# A fitted model's guesses (not calculations)

At the ML-r2SCAN+rVV10 level, the ML MoSSe (S side down)/TiSe2 interface shows a Wad (unrelaxed) of 0.28 J/m2.

According to ML-r2SCAN+rVV10, the ML GaTe/Ag(111) interface has a Wad (unrelaxed) of 0.62 J/m2.

According to ML-r2SCAN+rVV10, the ML antimonene/NbN(100) interface has a Wad (unrelaxed) of 1.39 J/m2.

According to ML-r2SCAN+rVV10, monolayer MoSSe (Se side down) on Mg(0001) has a Wad (unrelaxed) of 0.49 J/m2.

According to ML-r2SCAN+rVV10, monolayer Bi2Te3 on Ta2Se has a Wad (unrelaxed) of 0.30 J/m2.

At the ML-r2SCAN+rVV10 level, the ML ZrSe2/1T-TaSe2 interface shows a Wad (unrelaxed) of 0.27 J/m2.

According to ML-r2SCAN+rVV10, the ML WSSe (S side down)/Au(111) interface has a Wad (unrelaxed) of 0.59 J/m2.

At the ML-r2SCAN+rVV10 level, the ML MoTe2/Ti(10-11) interface shows a Wad (unrelaxed) of 1.78 J/m2.

According to ML-r2SCAN+rVV10, the ML TiS3/In(101) interface has a Wad (unrelaxed) of 0.51 J/m2.

At the ML-r2SCAN+rVV10 level, the ML h-BN/Mg(10-10) interface shows a Wad (unrelaxed) of 0.20 J/m2.

At the ML-r2SCAN+rVV10 level, the ML h-BN/Ta(110) interface shows a Wad (unrelaxed) of 0.32 J/m2.

At the ML-r2SCAN+rVV10 level, monolayer PbI2 on In(101) shows a Wad (unrelaxed) of 0.26 J/m2.